Q: What does ML-r2SCAN with HSE06 band edges give for the F(O) defect in Pb4ScNb3O13 (R3m, rhombohedral) (remark: further charges may be stable)?
A: The E(+/0) - E_VBM is 3.01 eV.